Compound & Functional & Remark & Result \\
\hline
cubic HfPdSn(100) deposited on cubic GaAs(111)B & ML-r²SCAN+rVV10 with HSE06 band edges & - & valence-band edge of HfPdSn above that of GaAs 0.03 eV \\
C2/m In2Si2O7(110) on P42/nmc ZrO2(101) & ML-r²SCAN+rVV10 with HSE06 band edges & - & valence-band edge of In$_{2}$Si$_{2}$O$_{7}$ above that of ZrO$_{2}$ -0.44 eV \\
cubic PbS(100) deposited on cubic CoAl$_{2}$O$_{4}$(100) & ML-r²SCAN+rVV10 with HSE06 band edges & - & valence-band edge of PbS above that of CoAl$_{2}$O$_{4}$ 1.94 eV \\
rhombohedral AlF$_{3}$(01$\bar{1}$2) deposited on tetragonal MgAs$_{4}$(100) & ML-r²SCAN+rVV10 with HSE06 band edges & - & valence-band edge of AlF$_{3}$ above that of MgAs$_{4}$ -6.85 eV \\
orthorhombic LaYO$_{3}$(100) deposited on cubic Dy$_{2}$O$_{3}$(110) & ML-r²SCAN+rVV10 with HSE06 band edges & 4f levels left out & valence-band edge of LaYO$_{3}$ above that of Dy$_{2}$O$_{3}$ -0.05 eV \\
trigonal CaMg$_{2}$Bi$_{2}$(10$\bar{1}$1) deposited on tetragonal SrAu$_{2}$O$_{4}$(112) & ML-r²SCAN+rVV10 with HSE06 band edges & - & valence-band edge of CaMg$_{2}$Bi$_{2}$ above that of SrAu$_{2}$O$_{4}$ 2.29 eV \\
cubic La$_{2}$O$_{3}$(110) deposited on rhombohedral NaYS$_{2}$(0001) & ML-r²SCAN+rVV10 with HSE06 band edges & - & valence-band edge of La$_{2}$O$_{3}$ above that of NaYS$_{2}$ -0.60 eV \\
orthorhombic InI(010) deposited on rhombohedral SrZrN$_{2}$(10$\bar{1}$4) & ML-r²SCAN+rVV10 with HSE06 band edges & - & valence-band edge of InI above that of SrZrN$_{2}$ 0.04 eV \\